| Crystal | Functional | Remark | Predicted Eg (Tauc) [eV] |
|---|---|---|---|
| a-Te0.77Ge0.13Sb0.1 | ML-r2SCAN with HSE06's shift | a learned potential made the glass; this method failed a lab check | 0.55 |
| a-Ta0.65Te0.18Si0.17O2.33 | ML-r2SCAN with HSE06's shift | a learned potential made the glass; this method failed a lab check | 4.46 |